## rhombohedral PdCoO₂(011̄2)/TiSi₂(010) (Cmcm) interface
ML-r2SCAN+rVV10 results
remark: this method failed a lab check
work of separation: 2.97 J/m²

## orthorhombic Co₂Si(100)/hexagonal MoN(101̄1) interface
ML-r2SCAN+rVV10 results
remark: this method failed a lab check
work of separation: 4.59 J/m²

## P63mc MgTe(10-10) on Pnma CaSnO3(001)
ML-r2SCAN+rVV10 results
remark: this method failed a lab check
work of separation: 1.20 J/m²

## WC-type MoP(0001)/β-BeO₂H₂(001) interface
ML-r2SCAN+rVV10 results
remark: this method failed a lab check
work of separation: 1.38 J/m²

## orthorhombic AgCuS(100)/fcc Cu(111) interface, coincidence cell 2
ML-r2SCAN+rVV10 results
remark: this method failed a lab check
work of separation: 1.74 J/m²

## tetragonal CuGaSe₂(101)/trigonal ZrO₂(0001) interface
ML-r2SCAN+rVV10 results
remark: this method failed a lab check
work of separation: 0.33 J/m²

## β-Mo₂N(100)/tetragonal Ti₄O₅(001) interface
ML-r2SCAN+rVV10 results
remark: this method failed a lab check
work of separation: 3.42 J/m²

## Ruddlesden-Popper Ba₂ZrS₄(001)/tetragonal CuInSe₂(101) interface
ML-r2SCAN+rVV10 results
remark: this method failed a lab check
work of separation: 0.53 J/m²

## Pm-3m ThTe(100) on Fm-3m SrTe(100)
ML-r2SCAN+rVV10 results
remark: this method failed a lab check
work of separation: 1.02 J/m²

## Fm-3m LaH2(110) on Fm-3m Cs2ZrCl6(100)
ML-r2SCAN+rVV10 results
remark: this method failed a lab check
work of separation: 0.33 J/m²

## orthorhombic Bi₂O₂S(021)/rhombohedral CuInO₂(011̄2) interface
ML-r2SCAN+rVV10 results
remark: this method failed a lab check
work of separation: 0.76 J/m²

## tetragonal CoPt(001)/orthorhombic MgTi₂O₅(110) interface
ML-r2SCAN+rVV10 results
remark: this method failed a lab check
work of separation: 1.50 J/m²